Machine-learning estimates, not calculations

When Be substituting for In in the first coordination shell of As on the O sublattice in bixbyite In2O3 (space group Ia-3) is calculated with estimated HSE06 (remark: shallow levels aren't counted), the thermodynamic charge transition level (+4/+2) from the valence band is 1.57 eV.
When interstitial N in the first coordination shell of Sn occupying one Hf site in monoclinic HfO2 is calculated with ML-predicted HSE06 (remark: shallow levels aren't counted), the transition level above valence band (+1/-1) is 2.56 eV.
When the C_N-Y_Ga complex in wurtzite GaN is calculated with ML-estimated HSE06 (remark: shallow levels aren't counted), the +3/0 level, VBM-referenced is 0.31 eV.
When the P_Si-Co_i pair in c-Si is calculated with ML-estimated HSE06 (remark: shallow levels aren't counted), the position of the +2/+1 level above the VBM is 0.6 eV.
When the Zr_In-O_i complex in crystalline InGaZnO4, with Ga and Zn ordered in rows is calculated with ML-predicted HSE06 (remark: shallow levels aren't counted), the transition level for +2/+1 relative to the VBM is 0.29 eV.
When niobium at a tungsten site next to a W_Se substitution in 2H-WSe2 (space group P63/mmc) is calculated with ML-predicted HSE06 (remark: shallow levels aren't counted), the E(0/-1) − E_VBM is 0.28 eV.
We ran ML-predicted HSE06 on a V_Ce vacancy paired with an extra, interstitial iron atom in fluorite CeO2 (remark: shallow levels aren't counted) and found that its ε(+2/0) − E_V is 1.08 eV.
We ran surrogate HSE06 on In substituting for Al adjacent to Zr on the Al sublattice in α-Al2O3 (remark: shallow levels aren't counted) and found that its location of ε(0/-1) above the valence band edge is 6.54 eV.
We ran ML-predicted HSE06 on the nearest-neighbour pair of an interstitial K atom and Pd occupying one C site in 3C-SiC (remark: shallow levels aren't counted) and found that its position of the +2/+1 level above the VBM is 0.65 eV.
We ran ML-predicted HSE06 on a nearest-neighbor pair of a Li atom at an interstitial site and As at an O site in quartz (SiO2) (space group P3221) (remark: shallow levels aren't counted) and found that its transition level above valence band (+2/+1) is 1.48 eV.
We ran ML-predicted HSE06 on the F_C-V_C pair in diamond (C) (remark: shallow levels aren't counted) and found that its transition level for +1/0 relative to the VBM is 1.86 eV.
When the first-neighbour pair formed by a single Cd atom replacing Y and the N_O substitutional defect in cubic Y2O3 (space group Ia-3) is calculated with ML-predicted HSE06 (remark: shallow levels aren't counted), the location of ε(+2/+1) above the valence band edge is 1.94 eV.
When one Na atom in place of a host Ge atom in the first coordination shell of Ca on the Ge sublattice in rutile GeO2 is calculated with ML-HSE06 (remark: shallow levels aren't counted), the transition level above valence band (-2/-3) is 1.95 eV.
We ran ML-predicted HSE06 on Cd at a site normally held by Si next to a single Al atom replacing Si in β-Si3N4 (space group P63/m) (remark: shallow levels aren't counted) and found that its thermodynamic charge transition level (-2/-3) from the valence band is 2.57 eV.
When lithium on the gallium site paired with a hydrogen atom at an interstitial site in zinc-blende GaAs (space group F-43m) is calculated with estimated HSE06 (remark: shallow levels aren't counted), the 0/-1 thermodynamic level (from VBM) is 0.02 eV.
When Fe replacing a Ga atom paired with an extra, interstitial N atom in β-Ga2O3 is calculated with surrogate HSE06 (remark: shallow levels aren't counted), the ε(+1/0) referenced to the valence band edge is 2.18 eV.
We ran ML-estimated HSE06 on the Be_B-W_B complex in bulk hexagonal BN (remark: shallow levels aren't counted) and found that its transition level above valence band (+1/0) is 2.51 eV.
We ran surrogate HSE06 on substitutional selenium on the nitrogen sublattice beside substitutional silver on the aluminum sublattice in wurtzite AlN (space group P63mc) (remark: shallow levels aren't counted) and found that its energy of the 0/-1 transition above the valence band top is 1.83 eV.
When a complex of Li replacing a Zr atom and interstitial Ni in monoclinic ZrO2 (space group P21/c) is calculated with ML-HSE06 (remark: shallow levels aren't counted), the location of ε(-2/-3) above the valence band edge is 4.01 eV.
We ran ML-HSE06 on the S_As-Ni_i pair in zinc-blende AlAs (remark: shallow levels aren't counted) and found that its thermodynamic charge transition level (+2/+1) from the valence band is 0 eV.
When Na on the Hf sublattice as a nearest neighbour of Cr at an interstitial site in Hf0.5Zr0.5O2 in hafnia's polar orthorhombic form, with Hf and Zr in alternate (001) planes is calculated with surrogate HSE06 (remark: shallow levels aren't counted), the ε(-1/-2) − E_V is 3.58 eV.
We ran ML-HSE06 on a nearest-neighbor pair of a Ta_Al substitution and carbon replacing a lanthanum atom in rhombohedral perovskite LaAlO3 (remark: shallow levels aren't counted) and found that its thermodynamic +4/+3 level above the valence band is 0.05 eV.
When interstitial Si adjacent to Lu at a site normally held by Si in hafnon, HfSiO4 is calculated with ML-estimated HSE06 (remark: shallow levels aren't counted), the +3/+1 charge-state transition energy above the VBM is 4.18 eV.
When a pair made of substitutional zinc and vanadium at an interstitial site in alpha-germanium is calculated with estimated DFT-HSE06 (remark: shallow levels aren't counted), the (+1/0) defect level above the top of the valence band is 0.08 eV.
We ran surrogate HSE06 on K in place of one Ti atom paired with Sn at a Ti site in tetragonal SrTiO3 (remark: shallow levels aren't counted) and found that its thermodynamic charge transition level (+1/-1) from the valence band is 0.88 eV.
We ran ML-predicted HSE06 on Li on In's site next to Na on In's site in zinc-blende InP (remark: shallow levels aren't counted) and found that its ε(-2/-3) referenced to the valence band edge is 0.89 eV.